| Formula | Symmetry | Case | Functional | Remark | Result |
|---|---|---|---|---|---|
| InGa₇As₈ | F4̄3m | lithium interstitial | an ML model of the study of a defect (r2SCAN, against HSE06's band edges) | further charges may be stable | defect's formation energy in mid-gap, under the growth that favours it 0.28 eV |
| MgTe | P6₃/mmc | aluminum replacing magnesium | an ML model of the study of a defect (r2SCAN+rVV10, against HSE06's band edges) | further charges may be stable | defect's formation energy in mid-gap, under the growth that favours it 0.35 eV |
| LaAs₂ | P2₁/c | molybdenum replacing arsenic, in the growth that favours it most | ML-r2SCAN+rVV10 with HSE06 band edges | further charges may be stable | formation energy with Fermi level in mid gap 3.61 eV |
| KPbO₂ | P6₃/mmc | sulfur interstitial | an ML model of the study of a defect (r2SCAN+rVV10, against HSE06's band edges) | further charges may be stable | defect's formation energy in mid-gap, under the growth that favours it 4.23 eV |
| CaCdSe₂ | Pnma | fluorine replacing selenium, in the growth that favours it most | ML-r2SCAN with HSE06 band edges | further charges may be stable | formation energy with Fermi level in mid gap 0.88 eV |
| K2LiInAs2 | Cmce | Se on As's site, in the growth that favours it most | ML-r2SCAN+rVV10 with HSE06 band edges | further charges may be stable | formation energy with Fermi level in mid gap 0.58 eV |
| RhAsS | Pmn21 | As vacancy, in the growth that favours it most | ML-r2SCAN with HSE06 band edges | further charges may be stable | formation energy with Fermi level in mid gap 2.22 eV |
| PrOBr | P4/nmm | fluorine replacing oxygen, in the growth that favours it most | ML-r2SCAN+rVV10 with HSE06 band edges | further charges may be stable | formation energy with Fermi level in mid gap -1.59 eV |